These calculated values have been blurred a little, so none is exact

Formula  Space group  Case  Theory  Remark  Result
2H-WS₂  -  nearest-neighbor N_S–V_W pair  approximate HSE06 hybrid DFT  -  binding energy ((N_S–V_W)′ formed from N_S′ + V_W×, isolated defects minus complex) -0.06 eV
diamond (C)  -  nearest-neighbor N_C–Hᵢ pair  approximate HSE06 hybrid DFT  -  (+/0) defect level above the top of the valence band 0.89 eV
bulk 2H-WSe₂  P6₃/mmc, hexagonal  diffusion of interstitial Sb, net charge 0, unpaired electrons: 1  approximate HSE06 hybrid DFT  r2SCAN's barrier changed by -0.13 eV from the smaller supercell to the larger, so it may not be converged in the cell's size  migration energy in the (0 0 1) plane 0.3 eV
wurtzite AlN  P6₃mc, hexagonal  diffusion of interstitial Fe, doubly positive  approximate HSE06 hybrid DFT  At the highest saddle the closed shell isn't the lowest electronic state; If the spin changes on the way, to 4 unpaired electrons, the barrier in r2SCAN could be as low as 1.30 eV; In HSE06 the form with 4 unpaired electrons is 0.10 eV lower, and its own barrier is 1.11 eV; If the spin changes on the way, to 2 unpaired electrons, the barrier in r2SCAN in the smaller cell could be as low as 1.97 eV  migration energy in the (0 0 1) plane 3.62 eV
alpha-quartz GeO₂  P3₁21, trigonal  nearest-neighbor Al_Ge–Y_Ge pair  approximate HSE06 hybrid DFT  Al_Ge–Y_Ge can rearrange into a lower defect  (0/-) defect level below the bottom of the conduction band 2.33 eV
HfO₂  Pca2₁, orthorhombic  nearest-neighbor C_O–La_Hf pair  approximate HSE06 hybrid DFT  -  binding energy ((C_O–La_Hf)× formed from C_O• + La_Hf′, isolated defects minus complex) 0.91 eV
zincite (ZnO)  -  nearest-neighbor Cu_Zn–V_Zn pair  approximate HSE06 hybrid DFT  -  binding energy ((Cu_Zn–V_Zn)× formed from Cu_Zn× + V_Zn×, isolated defects minus complex) 0.57 eV
rutile SnO2  P42/mnm  Ga on Sn's site next to In on Sn's site  approximate HSE06 hybrid DFT  -  (-/2-) defect level below the bottom of the conduction band 1.57 eV
alpha-quartz SiO₂  P3₂21, trigonal  nearest-neighbor As_Si–C_Si pair  approximate HSE06 hybrid DFT  the host may rearrange around As_Si–C_Si(-1)  (+/-) defect level above the top of the valence band 3.8 eV
2H-MoS₂  P6₃/mmc, hexagonal  nearest-neighbor Ta_Mo–V_Mo pair  approximate HSE06 hybrid DFT  -  binding energy (neutral defects, isolated defects minus complex) 0.73 eV
monoclinic ZrO₂  P2₁/c, monoclinic  nearest-neighbor Mg_Zr–Hᵢ pair  approximate HSE06 hybrid DFT  -  (-/3-) defect level above the top of the valence band 3.68 eV
sinoite (Si₂N₂O)  -  nearest-neighbor B_Si–V_O pair  approximate HSE06 hybrid DFT  -  binding energy ((B_Si–V_O)× formed from B_Si× + V_O×, isolated defects minus complex) 3.11 eV
ordered Hf₀.₅Zr₀.₅O₂  Pc, monoclinic  nearest-neighbor Y_Zr–Y_Zr pair, ordered alloy phase  approximate HSE06 hybrid DFT  the host may rearrange around Y_Zr–Y_Zr(+1); the host may rearrange around Y_Zr(+1)  binding energy ((Y_Zr–Y_Zr)• formed from Y_Zr× + Y_Zr•, isolated defects minus complex) 0.82 eV
diamond cubic Si  Fd3̄m, cubic  nearest-neighbor In_Si–Feᵢ pair  approximate HSE06 hybrid DFT  -  binding energy (E_F at midgap, isolated defects minus complex) 0.52 eV
ZrSiO₄  I4₁/amd, tetragonal  nearest-neighbor Al_Si–Y_Zr pair  approximate HSE06 hybrid DFT  -  binding energy (Fermi level at the host's own trapped electron's level, isolated defects minus complex) -0.51 eV
garnet Y₃Al₅O₁₂  Ia3̄d, cubic  diffusion of interstitial Zr, doubly positive  approximate HSE06 hybrid DFT  At the highest saddle the closed shell isn't the lowest electronic state; If the spin changes on the way, to 2 unpaired electrons, the barrier in r2SCAN could be as low as 1.94 eV; If the spin changes on the way, to 2 unpaired electrons, the barrier in HSE06 could be as low as 2.12 eV  3D migration energy barrier E_m 1.87 eV
InGaZnO₄  P2/m, monoclinic  nearest-neighbor Al_Ga–Sn_Ga pair, ordered alloy phase  approximate HSE06 hybrid DFT  -  binding energy (E_F at the CBM, isolated defects minus complex) -0.07 eV
diamond-cubic Ge  Fd-3m  vacancy of Ge next to interstitial H  approximate HSE06 hybrid DFT  -  (-/2-) defect level below the bottom of the conduction band 0.33 eV
rhombohedral LaAlO₃  -  nearest-neighbor Mg_Al–Si_Al pair  approximate HSE06 hybrid DFT  -  binding energy ((Mg_Al–Si_Al)• formed from Mg_Al× + Si_Al•, isolated defects minus complex) -0.04 eV
c-BN  -  nearest-neighbor S_N–Hᵢ pair  approximate HSE06 hybrid DFT  -  binding energy ((S_N–Hᵢ)× formed from S_N• + Hᵢ′, isolated defects minus complex) 1.27 eV
beta-Ga₂O₃  -  nearest-neighbor F_O–S_O pair  approximate HSE06 hybrid DFT  -  (3+/+) defect level above the top of the valence band 1.52 eV
zinc-blende GaP  -  nearest-neighbor Mg_Ga–Zn_Ga pair  approximate HSE06 hybrid DFT  -  binding energy (neutral defects, isolated defects minus complex) 0.02 eV
tetragonal SnO  P4/nmm, tetragonal  diffusion of interstitial vanadium, doubly positive, unpaired electrons: 3  approximate r2SCAN meta-GGA  -  migration energy in the (0 0 1) plane 1.84 eV
zinc-blende InP  -  nearest-neighbor O_P–Se_P pair  approximate HSE06 hybrid DFT  the host may rearrange around O_P–Se_P(0)  (2+/0) defect level above the top of the valence band 1 eV
c-BAs  -  nearest-neighbor Be_B–Si_As pair  approximate HSE06 hybrid DFT  -  binding energy ((Be_B–Si_As)′ formed from Be_B′ + Si_As′ + h⁺, isolated defects minus complex) -0.37 eV
cubic Y₂O₃  -  nearest-neighbor N_O–V_O pair  approximate HSE06 hybrid DFT  -  (0/-) defect level below the bottom of the conduction band 1.69 eV
3C-SiC  -  nearest-neighbor O_C–V_C pair  approximate HSE06 hybrid DFT  -  binding energy ((O_C–V_C)•••• formed from O_C•• + V_C••, isolated defects minus complex) -1.66 eV
ordered zinc-blende In₀.₅Ga₀.₅As  P4̄m2, tetragonal  vacancy-assisted diffusion of substitutional Sb on As sites, singly positive  approximate r2SCAN meta-GGA  -  3D migration energy barrier E_m 2.38 eV
zinc-blende GaAs  -  nearest-neighbor As_Ga–Si_Ga pair  approximate HSE06 hybrid DFT  -  binding energy (neutral defects, isolated defects minus complex) 0.52 eV
beta-Si₃N₄  -  nearest-neighbor C_N–O_N pair  approximate HSE06 hybrid DFT  C_N–O_N(-2) has rearranged away from the named sites; the host may rearrange around C_N–O_N(-2); the host may rearrange around O_N(-1)  binding energy ((C_N–O_N)′′ formed from C_N′ + O_N′, isolated defects minus complex) -0.47 eV
wurtzite GaN  P63mc  Al on Ga's site next to Mn on Ga's site  approximate HSE06 hybrid DFT  -  binding energy ((Al_Ga–Mn_Ga)× formed from Al_Ga× + Mn_Ga×, isolated defects minus complex) 0.62 eV
MgO  Fm3̄m, cubic  nearest-neighbor Ga_Mg–V_Mg pair  approximate HSE06 hybrid DFT  -  binding energy (E_F at the CBM, isolated defects minus complex) -0.64 eV